{"compound": "Cu2Zr4SbSe", "space_group": "P-6m2, no. 187", "method": "ML-DFT-r2SCAN", "interband imaginary permittivity ε″ at 0.75 eV": 37}
{"compound": "C14H18Ir4O2", "space_group": "P-1, no. 2", "method": "ML-r2SCAN+rVV10 shifted to the HSE06 gap", "direct absorption edge (α = 1 μm⁻¹) [eV]": 2.3}
{"compound": "CoRh2Si2", "space_group": "I4/mmm", "method": "ML-DFT-r2SCAN", "spectral reflectance R(λ) at 450 nm [%]": 45}
{"compound": "RhRuLa2", "space_group": "Fm-3m, no. 225", "method": "ML-DFT-r2SCAN", "spectral reflectance R(λ) at 650 nm [%]": 54}